At the ML-DFT-HSE06 level, a Gd-on-Zn substitution in ZnGa$_{2}$SiAs$_{4}$ in I$\bar{4}$2m (remark: further charges may be stable; 4f levels left out) shows a (0/+1) CTL above the VBM of 1.6 eV. At the ML-DFT-r2SCAN level, largely disordered Pb$_{3}$Ti on an a-Al$_{2}$O$_{3}$ substrate, with 4.5 O/nm² at the interface (remark: a learned potential made the glass) shows an unrelaxed work of separation of 2.2 J m-2. At the ML-r2SCAN+rVV10 level, amorphous Si10Ge9Te46Se35 (remark: a learned potential made the glass) shows an energy of formation ΔE$_{f}$ of -0.1 eV/atom. At the ML-r2SCAN+rVV10 with HSE06 band edges level, hexagonal Co(0001)/hexagonal CdSe(0001)B, coincidence cell 3 (remark: this method failed a lab check) shows a Schottky barrier height for electrons of 0.1 eV. According to ML-DFT-r2SCAN, Ti$_{24}$N$_{31}$ in Cmmm has an estimated E$_{gap}$ of 0.0 eV. According to ML-DFT-r2SCAN, Mg$_{3}$TaNbO$_{8}$(010) in P$\bar{1}$ (from the bulk band edges) has an ionization potential (IP) of 6.9 eV. According to ML-r2SCAN+rVV10 with HSE06 band edges, LaAlO$_{3}$(11$\bar{2}$0) covered by Re(0001) has a Schottky barrier height for electrons of 1.6 eV. According to ML-r2SCAN with HSE06 band edges, a Te-on-Sb substitution in BiSb$_{3}$O$_{9}$ in P2$_{1}$/m (remark: further charges may be stable) has a (0/+1) CTL above the VBM of 3.0 eV. According to ML-r2SCAN+rVV10, amorphous K48Mo38Ti14 oxide (remark: a learned potential made the glass) has an elastic modulus of 30 GPa. According to ML-r2SCAN+rVV10 with HSE06 band edges, ScN(001) covered by Al$_{3}$Sc(111) has a Schottky barrier height for electrons of -0.4 eV. According to ML-r2SCAN+rVV10 with HSE06 band edges, Ag on Cd's site in MgCdGe2As4 in I-4 (remark: further charges may be stable) has a (-1/0) CTL above the VBM of 0.1 eV. At the ML-DFT-r2SCAN level, a-Ta$_{0.44}$Ti$_{0.39}$Sr$_{0.17}$O$_{2.05}$ (remark: a learned potential made the glass) shows an ε$_{s}$ of 21. According to ML-DFT-r2SCAN, Al$_{3}$OF$_{5}$ in P$\bar{1}$ has an effective mass of holes of 1.7 m0. At the ML-DFT-r2SCAN level, a Sc$_{2}$Sb/diamond(001) stack shows a γ$_{int}$ of 2.8 J m-2. According to an ML model of a dielectric-dependent hybrid+SOC, β-Lu2O3/β-Al1.25In0.5Ga0.25O3 on β-Al0.5Ga1.5O3(001) (remark: this method failed a lab check) has a barrier height for holes going from β-Lu$_{2}$O$_{3}$ to β-Al$_{1.25}$In$_{0.5}$Ga$_{0.25}$O$_{3}$ of 0.7 eV. At the ML-r2SCAN+rVV10 level, α-Zn$_{2}$SiO$_{4}$(21$\bar{3}$1) with a cubic SrO(100) overlayer (remark: this method failed a lab check) shows an ideal work of separation (W$_{sep}$) of 1.4 J m-2.